Note: every value here is a machine-learned estimate of the named method's result; none was calculated or measured. Some random noise has been added.

When a Ru–Cd defect pair (Ru_{Ge}–Cd_{Ge}) in diamond-cubic germanium is treated with ML-HSE06, the binding energy (positive means attraction) for neutral pair from neutral constituents is about 0.2 eV.
Here the association energy (positive = bound) for neutral defects for the Ag-H pair (Ag_i–H_Si) in zinc-blende Si0.5Ge0.5 (compositionally ordered alloy) is given by ML-HSE06 as 3.1 eV.
In the case of Cd_Si-Wᵢ in elemental silicon (Si), the binding energy for neutral defects (isolated defects minus complex) from ML-HSE06 is 2.0 eV.
ML-HSE06 puts the incremental interstitial binding energy for silicon (Si) containing the Co_i defect attached to the dopant-decorated vacancy BV (remark: all defects neutral) at 3.89 eV.
